ML-r²SCAN+U predicts that SrMnBiO6 (P312, #149) (temperature: 300 K) has a lattice thermal conductivity along the c axis of 2.22 W m-1 K-1.